Crystal; Space group; Theory; Result
Ga5As4S; No. 194; ML-r2SCAN+rVV10; density of states at the Fermi level 0.139 per eV per atom
Fm-3m Al(110) on I-42d AgGaTe2(110); -; ML-r2SCAN+rVV10; interfacial dipole -0.39 eV
Mn3Zn3Ge3IrRu2; No. 166; ML-r²SCAN; transverse speed of sound 2.51 km s⁻¹
AgZn4Ga; No. 140; ML-r²SCAN; lightness (L*) 90.3